Estimates, from a fitted model

For each compound: ML-estimated formation enthalpy [eV/atom]; ML-estimated bulk modulus [GPa]; ML-estimated hardness H [GPa]; ML-estimated coefficient of thermal conductivity [W m⁻¹ K⁻¹]
Dy₀.₂₅Ti₀.₇₅H₁.₅: -0.53, 110, 5.7, 16.1
Mo₂SiH₄O₁₀: -1.82, 34, 3.60, 2.06
Mn2S3: -0.80, 58, 3.28, 2.58
CrFe₂: 0.04, 190, 6.6, 16.8
ytterbium digermanide: -0.61, 69, 2.67, 14.2
NaMgGaF₆: -3.34, 64, 3.31, 4.88
BaMg(PdO₃)₂: -1.63, 100, 7.2, 3.89
Sn₃Sb₂Te₆: -0.24, 34, 0.62, 0.57